Estimated by a model fitted to DFT

With estimated HSE06, we obtain for a vacancy on the Ga site beside a Si atom occupying an O site in InGaZnO4 (P2/m) (an ordered alloy) a pair binding energy (Si_O(+2) + v_Ga(0) → Si_O–v_Ga(+2)) of 6.82 eV.